Within ML-G0W0 with spin-orbit coupling, Sc2BaSi2O8 in R-3, No. 148 is found to have a predicted band gap of 7.59 eV.
Ni6Mo2As3 in Pmmn, No. 59 was studied in ML-r²SCAN, where its shear modulus G equals 69 GPa.
Si5Zr in Amm2, No. 38 was studied in ML-GGA-PBEsol, where its electrical resistivity at 300 K equals 23.3 micro-ohm cm.
Within ML-r2SCAN+rVV10 with HSE06 band edges, Ta(110) on Sr-ended SrHfO3(010) (orthorhombic perovskite structure) is found to have a Φ_Bn of 1.19 eV.
Within ML-r²SCAN, BaRhAl6 in P4/mmm is found to have a bulk modulus of 74 GPa.
Within ML-r2SCAN+rVV10, P21/m MoTe2(001) on Fm-3m K2O(111) (remark: this method failed a lab check) is found to have a separation work of 0.43 J m-2.
a-Hf15.6Ti11.1Bi8O65.3 was studied in ML-r2SCAN with HSE06's shift (remark: a learned potential made the glass; this method failed a lab check), where its predicted Tauc gap equals 3.93 eV.
Ni3CoZn4Sb8O20 in Pm, No. 6 (at a temperature of 300 K) was studied in ML-r2SCAN+U, where its isotopically pure κ_ph equals 2.72 W/(m K).
A dilute Si solute in antimony in I4/mmm, No. 139 was studied in ML-r²SCAN, where its solution energy referenced to the solute's elemental chemical potential equals 0.76 eV.
Within ML-DD-RSH-CAM, an O_Sb center in ordered AlSb0.125As0.875 in F-43m, No. 216 (remark: further charges may be stable) is found to have a (+1/0) level relative to the valence band maximum of 1.35 eV.
Within ML-r²SCAN, Y2Sc3O3 in P6_3/mcm, No. 193 is found to have a predicted band gap of 0.00 eV.
CuCa2F6 in P4_2/mnm, No. 136 was studied in ML-r²SCAN, where its hole effective mass equals 27.5 m_0.
Within ML-r²SCAN, the (10-2) surface of Ba2Pr2Co4O11 in P2/m is found to have an energy of adsorption of H2O (r²SCAN meta-GGA) of -0.89 eV.
Within ML-r²SCAN, Ca22Ga6Sn3As7Ir8 in P2_1/m, No. 11 is found to have a plasma frequency ω_p of 1.56 eV.
Within ML-GGA-PBEsol, Zn5ScSb4 in Fddd, No. 70 is found to have a bulk modulus of 59 GPa.
Within ML-r²SCAN, the (110) surface of CsTaN2 in Immm is found to have an ionization energy of 3.02 eV.
The (101) surface of CaLa3Zn3Hg2Pt21 in Cm was studied in ML-r²SCAN, where its surface energy per unit area equals 1.41 J m-2.
Within ML-r²SCAN, ZnSc6Se3S2 in C2/m is found to have a predicted band gap of 0.00 eV.
The (10-11) surface of Fe2Ga in P63/mmc was studied in ML-r²SCAN, where its surface energy per unit area equals 1.85 J m-2.
Pnma NiGe(111) on P21 HfZrO4(001) [ferroelectric hafnia (100)], fit 2 was studied in ML-r2SCAN+rVV10 (remark: this method failed a lab check), where its separation work equals 1.12 J m-2.
Within ML-r2SCAN+rVV10, a (001)-oriented surface of GdKO2 in P4/nmm, No. 129 is found to have a surface energy per unit area of 0.43 J m-2.
Within ML-r²SCAN, AgLi2P2O7 in C2/c, No. 15 (at a temperature of 300 K) is found to have an isotopically pure κ_ph of 2.85 W/(m K).
Within ML-r²SCAN, the (110) surface of MgTiO3 in Ibca is found to have an ionization energy of 6.71 eV.
Within ML-r²SCAN, a (40-1)-oriented surface of Pt8Si2Rh in C2/m, No. 12 is found to have a WF of 5.31 eV.
Within ML-r²SCAN, ReHoB4 in Pbam, No. 55 (remark: 4f levels left out) is found to have a predicted band gap of 0.00 eV.
La3Si4 in Cmcm, No. 63 was studied in ML-revTPSS, where its predicted band gap equals 0.00 eV.
Within ML-r2SCAN+rVV10, LaAcSbN in P1, No. 1 is found to have a direction-averaged coefficient of linear thermal expansion (CLTE) at 300 K of 8.5 ppm/°C.
PbIr2Nd5 in F-43m, No. 216 was studied in ML-r²SCAN, where its formation energy per atom equals -0.70 eV atom⁻¹.
A (100)-oriented surface of Sn4Ta3 in P4/m, No. 83 was studied in ML-r²SCAN, where its surface energy per unit area equals 0.99 J m-2.
Within ML-r²SCAN, Ag4LiK3F8 in C2/m, No. 12 is found to have a conduction-band effective mass of 0.65 m_0.
Within ML-r2SCAN+D3, amorphous gallium-arsenic-tellurium (23 at.% Ga, 19 at.% As and 58 at.% Te) (remark: a learned potential made the glass) is found to have a ΔE_form of -0.11 eV atom⁻¹.
AlVIr2 in I4/mmm, No. 139 was studied in ML-r²SCAN, where its plasma frequency ω_p equals 3.62 eV.